Estimates for ideal, clean interfaces

[estimated r²SCAN+rVV10] Ta(110) on top of B-terminated aluminium diboride-structured TaB2(0001) (remark: this method has passed no lab check, and failed one on pairs that react): work of separation (WoS) = 6.3 J m-2